| crystal | space group | functional | estimated bandgap [eV] |
|---|---|---|---|
| Pt6RhSn | #225 | ML-r²SCAN | 0.00 |
| La2N3H3 | #70 | ML-r²SCAN | 1.86 |
| Ba4Sr2Cu3Pd3O15 | Cmc21 | ML-r2SCAN+U | 0.33 |
| Cs7RbLa2H4S4 | #59 | ML-r²SCAN | 0.00 |
| CrN2Se2 | P2/c | ML-r²SCAN | 0.04 |
| ScAuS2 | Pnma | ML-r²SCAN | 1.67 |
| Nb6Ir4Os2Rh5W3 | Amm2 | ML-r²SCAN | 0.00 |
| CdAl4As4Te | #82 | ML-r²SCAN | 1.93 |